These calculated values have been blurred a little, so none is exact

Ge, Co_int(+1), diamond-cubic, unpaired electrons: 2 / approximate r2SCAN (remark: The search reached its limit of time before it had tried every likely hop, so a lower path is likelier than usual) / migration barrier (in all three dimensions): 0.54 eV
Ag (Fm-3m), Ti hopping via vacancies, fcc, on Ag's site, paired with a vacancy of Ag / approximate r2SCAN / migration barrier (in all three dimensions): 0.68 eV